# Estimates from a network trained on simulations for materials that may not exist (not simulated directly)

[ML-HSE06 + spin-orbit coupling] In₀.₆₈₇₅Ga₀.₃₁₂₅As₀.₄₃₇₅P₀.₅₆₂₅/GaP interface grown on GaAs(001) (remark: this method failed a lab check): band offset CBM(second layer) − CBM(first layer) = 0.3 eV
[ML-r²SCAN] Cu₃SiO₅ (space group Cmc2₁): ε_elec from r2SCAN = 4.7
[ML-r²SCAN] LiRu₂O₄(001) (space group Pnma): work function Φ = 4.7 eV
[ML-r²SCAN] ZrSn on amorphous HfSiO4 (remark: a learned potential made the glass): unrelaxed work of separation = 0.9 J/m2
[an ML model of a dielectric-dependent hybrid + spin-orbit coupling] PbTiO₃/SrTi₀.₇₅Ge₀.₂₅O₃ interface grown on SrHf₀.₅Sn₀.₅O₃(001) (remark: this method failed a lab check): band offset CBM(second layer) − CBM(first layer) = 0.2 eV
[ML-r²SCAN] CaFe₂In₃(010) (space group Cmcm): work function Φ = 3.8 eV
[ML-r²SCAN with HSE06 band edges] LaSi on AlGaN2(000-1) (remark: this method failed a lab check): φ_Bn = 2.0 eV
[an ML model of the study of adsorption in HSE06+D4 (starting from r²SCAN's structures)] rubidium carnallite (RbMgCl₃·6H₂O), (110) slab: HSE06+D4 adsorption energy of hydrogen = 1.5 eV
[ML-r²SCAN] YRuAg (space group Cmcm): bulk elastic modulus = 106 GPa
[ML-PBEsol] DyScSn(211) (space group Pnma): work function Φ = 3.5 eV
[ML-r²SCAN+rVV10] bilayer ZrTeS (remark: this method failed a lab check): ideal work of separation = 0.28 J/m2
[ML-r²SCAN+rVV10] AlInAs₂(001) [zincblende (100)]/KH(110), lattice match 4 (remark: this method failed a lab check): work of separation W_sep = 0.9 J/m2
[ML-r²SCAN] ScRh₃/Si(100) contact: interface energy per unit area = -1.5 J/m2
[ML-r²SCAN] Ca₃Cd₂TcO₆ (space group C2/m): electron band mass = 0.5 m₀
[ML-r²SCAN+rVV10] Mg2GeTe4 (space group Pnma), (100) surface: specific surface energy = 0.4 J/m2
[ML-r²SCAN] amorphous Ta₀.₄₅Nb₀.₄₂W₀.₁₃ alloy (remark: a learned potential made the glass): formation energy = 0.2 eV/atom